A fitted model's guesses for possibly hypothetical materials.

Calculations on gadolinium manganese oxide (Gd<sub>2</sub>MnO<sub>4</sub>) (space group No. 214) with ML-r2SCAN+rVV10 yield a highest Γ-point LO phonon wavenumber of 609 cm⁻¹. With ML-DFT-r2SCAN, we obtain for RaPtTeO<sub>6</sub> (space group No. 149) a highest Γ-point LO phonon wavenumber of 678 cm⁻¹. With ML-DFT-r2SCAN, we obtain for lithium zirconium titanium oxide (Li<sub>8</sub>Zr<sub>7</sub>Ti<sub>14</sub>O<sub>49</sub>) (space group No. 12) a highest Γ-point LO phonon wavenumber of 954 cm⁻¹. With ML-DFT-r2SCAN, we obtain for NaNS<sub>2</sub>O<sub>4</sub>F<sub>2</sub> (space group No. 14) a highest Γ-point LO phonon wavenumber of 1435 cm⁻¹. Calculations on SrAgYS3 (space group P21/m) with ML-DFT-r2SCAN yield a highest Γ-point LO phonon wavenumber of 312 cm⁻¹. Calculations on Al4As6O21 (space group P-62c) with ML-DFT-r2SCAN yield a highest Γ-point LO phonon wavenumber of 1053 cm⁻¹. Calculations on Mg<sub>2</sub>SiTe<sub>4</sub> (space group No. 121) with ML-r2SCAN+rVV10 yield a highest Γ-point LO phonon wavenumber of 365 cm⁻¹. With ML-DFT-r2SCAN, we obtain for MgAlZn2P3 (space group I-42m) a highest Γ-point LO phonon wavenumber of 453 cm⁻¹. Calculations on calcium strontium indium arsenide (Ca<sub>2</sub>SrIn<sub>2</sub>As<sub>4</sub>) (space group No. 12) with ML-r2SCAN+rVV10 yield a highest Γ-point LO phonon wavenumber of 253 cm⁻¹. Calculations on B<sub>2</sub>Te<sub>3</sub> (space group No. 9) with ML-r2SCAN+rVV10 yield a highest Γ-point LO phonon wavenumber of 720 cm⁻¹. Calculations on barium zinc oxide (BaZnO<sub>2</sub>) (space group No. 166) with ML-DFT-r2SCAN yield a highest Γ-point LO phonon wavenumber of 793 cm⁻¹. With ML-DFT-r2SCAN, we obtain for silver scandium selenide (AgScSe<sub>2</sub>) (space group No. 160) a highest Γ-point LO phonon wavenumber of 301 cm⁻¹. With ML-r2SCAN+rVV10, we obtain for CaAu<sub>2</sub>ScSe<sub>3</sub>S (space group No. 1) a highest Γ-point LO phonon wavenumber of 341 cm⁻¹. Calculations on NaZnF3 (space group Cmcm) with ML-DFT-r2SCAN yield a highest Γ-point LO phonon wavenumber of 506 cm⁻¹. With ML-r2SCAN+U, we obtain for Ca<sub>3</sub>Fe<sub>4</sub>P<sub>9</sub>Ru<sub>6</sub>O<sub>42</sub> (space group No. 44) a highest Γ-point LO phonon wavenumber of 1177 cm⁻¹. Calculations on Ga<sub>5</sub>O<sub>6</sub>(PmO<sub>3</sub>) (space group No. 36) with ML-DFT-r2SCAN yield a highest Γ-point LO phonon wavenumber of 830 cm⁻¹. With ML-r2SCAN+rVV10, we obtain for calcium mercury telluride (Ca<sub>3</sub>HgTe<sub>4</sub>) (space group No. 215) a highest Γ-point LO phonon wavenumber of 224 cm⁻¹. With ML-DFT-r2SCAN, we obtain for stannite Ag<sub>2</sub>CoSnS<sub>4</sub> a highest Γ-point LO phonon wavenumber of 352 cm⁻¹. With ML-DFT-r2SCAN, we obtain for KRbHfMgGeO<sub>6</sub> (space group No. 14) a highest Γ-point LO phonon wavenumber of 853 cm⁻¹. Calculations on barium aluminum telluride (BaAl<sub>2</sub>Te<sub>4</sub>) (space group No. 139) with ML-r2SCAN+rVV10 yield a highest Γ-point LO phonon wavenumber of 360 cm⁻¹. Calculations on potassium barium neptunium oxide (K<sub>2</sub>BaNpO<sub>5</sub>) (space group No. 2) with ML-DFT-r2SCAN yield a highest Γ-point LO phonon wavenumber of 725 cm⁻¹. Calculations on lithium lead oxide (Li<sub>4</sub>PbO<sub>4</sub>) (space group No. 137) with ML-DFT-r2SCAN yield a highest Γ-point LO phonon wavenumber of 698 cm⁻¹. With ML-r2SCAN+rVV10, we obtain for Rb<sub>5</sub>In<sub>5</sub>Se<sub>6</sub>O<sub>4</sub> (space group No. 33) a highest Γ-point LO phonon wavenumber of 624 cm⁻¹. Calculations on copper manganese gallium selenide (CuMn<sub>2</sub>GaSe<sub>4</sub>) (space group No. 121) with ML-DFT-r2SCAN yield a highest Γ-point LO phonon wavenumber of 257 cm⁻¹. With ML-DFT-r2SCAN, we obtain for calcium beryllium phosphide (CaBe<sub>5</sub>P<sub>4</sub>) (space group No. 160) a highest Γ-point LO phonon wavenumber of 638 cm⁻¹. With ML-DFT-r2SCAN, we obtain for Mg<sub>2</sub>GeSiN<sub>4</sub> (space group No. 82) a highest Γ-point LO phonon wavenumber of 934 cm⁻¹. Calculations on Hf<sub>3</sub>CO<sub>8</sub> (space group No. 2) with ML-DFT-r2SCAN yield a highest Γ-point LO phonon wavenumber of 1533 cm⁻¹. With ML-r2SCAN+rVV10, we obtain for rubidium iron bromide (RbFeBr<sub>4</sub>) (space group No. 107) a highest Γ-point LO phonon wavenumber of 307 cm⁻¹. With ML-DFT-r2SCAN, we obtain for Pd3O2F2 (space group P21/c) a highest Γ-point LO phonon wavenumber of 624 cm⁻¹. Calculations on BF<sub>3</sub> (space group No. 129) with ML-DFT-r2SCAN yield a highest Γ-point LO phonon wavenumber of 1308 cm⁻¹. Calculations on manganese zinc cadmium telluride (Mn<sub>4</sub>Zn<sub>4</sub>Cd<sub>9</sub>Te<sub>17</sub>) (space group No. 215) with ML-r2SCAN+rVV10 yield a highest Γ-point LO phonon wavenumber of 198 cm⁻¹. With ML-DFT-r2SCAN, we obtain for Lu<sub>2</sub>MgSiN<sub>4</sub> (space group No. 82) a highest Γ-point LO phonon wavenumber of 886 cm⁻¹.